Crystal, Space group, Functional, Remark, Result
glassy silicon lithium boron oxide (Si0.64Li0.28B0.08O1.54), -, ML-r²SCAN+rVV10, a learned potential made the glass, elastic modulus 62 GPa
amorphous Si74Zr14Co12 oxide, -, ML-r²SCAN+rVV10, a learned potential made the glass, volumetric mass density 2.79 g cm⁻³
monoclinic As2OsPdSe2, P2_1/c, ML-r²SCAN+rVV10, -, predicted electronic band gap 0.35 eV
glassy hafnium yttrium titanium oxide (Hf0.79Y0.14Ti0.07O1.93), -, ML-r²SCAN with HSE06's shift, a learned potential made the glass; this method failed a lab check, predicted optical band gap (Tauc) 4.55 eV